# Output of a DFT surrogate for possibly hypothetical materials (not first-principles results)

- amorphous B0.5Ge0.25Hf0.25O1.75: ML-r²SCAN+rVV10 (remark: a learned potential made the glass) E-modulus 61 GPa